# Learned estimates of DFT results for materials that may not exist (not first-principles results)

ML-HSE06 + SOC gives MgS1−xTex (x = 0.5)/AlP, coherently strained to (001)-oriented InP an estimated band gap E_g of AlP of 1.5 eV.
ML-HSE06 + SOC gives MgS1−xTex (x = 0.125)/ZnxMg1−xSe (x = 0.375), coherently strained to (001)-oriented InP an estimated band gap E_g of Zn0.375Mg0.625Se of 2.9 eV.
ML-HSE06 + SOC predicts that GaSb/InxAl1−xAs (x = 0.9375), coherently strained to (001)-oriented In0.75Al0.25As has an estimated band gap E_g of In0.9375Al0.0625As of 0.47 eV.
ML-HSE06 + SOC predicts that In0.25Ga0.75P0.9375Sb0.0625/InxGa1−xP (x = 0.125), coherently strained to (001)-oriented GaAs has an estimated band gap E_g of In0.125Ga0.875P of 1.7 eV.
ML-HSE06 + SOC predicts that ZnxCd1−xTe (x = 0.625)/InxGa1−xAs (x = 0.9375), coherently strained to (001)-oriented Zn0.75Cd0.25Te has an estimated band gap E_g of In0.9375Ga0.0625As of 0.20 eV.
ML-HSE06 + SOC gives InxGa1−xP (x = 0.875)/Hg0.5Zn0.5S0.3125Se0.6875, coherently strained to (110)-oriented GaAs an estimated band gap E_g of Hg0.5Zn0.5S0.3125Se0.6875 of 1.0 eV.
ML-HSE06 + SOC predicts that InAs0.3125P0.6875/In0.8125Ga0.1875As on InP(001) has an estimated band gap E_g of In0.8125Ga0.1875As of 0.42 eV.
ML-HSE06 + SOC predicts that InAs1−xPx (x = 0.9375)/In0.6875Al0.125Ga0.1875As0.5P0.5, coherently strained to (110)-oriented AlAs has an estimated band gap E_g of In0.6875Al0.125Ga0.1875As0.5P0.5 of 1.3 eV.
ML-HSE06 + SOC gives In0.625Ga0.375As0.5Sb0.5/In0.1875Al0.75Ga0.0625As on InAs(001) an estimated band gap E_g of In0.1875Al0.75Ga0.0625As of 1.2 eV.
ML-HSE06 + SOC gives AlxGa1−xAs (x = 0.6875)/AlxGa1−xAs (x = 0.875), coherently strained to (001)-oriented GaAs an estimated band gap E_g of Al0.875Ga0.125As of 2.0 eV.
ML-HSE06 + SOC gives GaP/Al0.6875Ga0.3125As0.125Sb0.875 on GaP(110) an estimated band gap E_g of Al0.6875Ga0.3125As0.125Sb0.875 of 0.42 eV.
ML-HSE06 + SOC predicts that GaAs/AlxGa1−xP (x = 0.125), coherently strained to (110)-oriented GaAs has an estimated band gap E_g of Al0.125Ga0.875P of 1.8 eV.
ML-HSE06 + SOC gives In0.125Ga0.875As0.625Sb0.375/ZnxCd1−xSe (x = 0.375), coherently strained to (001)-oriented InP an estimated band gap E_g of Zn0.375Cd0.625Se of 1.6 eV.
ML-HSE06 + SOC predicts that ZnxCd1−xSe (x = 0.875)/AlAs1−xPx (x = 0.0625), coherently strained to (001)-oriented GaAs has an estimated band gap E_g of AlAs0.9375P0.0625 of 2.0 eV.
ML-HSE06 + SOC gives In0.1875Al0.375Ga0.4375As/In0.75Al0.0625Ga0.1875P on GaSb(001) an estimated band gap E_g of In0.75Al0.0625Ga0.1875P of 0.9 eV.
ML-HSE06 + SOC predicts that InxGa1−xN (x = 0.1875)/CdxZn1−xO (x = 0.125), coherently strained to (10−10)-oriented Al0.4375Ga0.5625N has an estimated band gap E_g of Cd0.125Zn0.875O of 2.2 eV.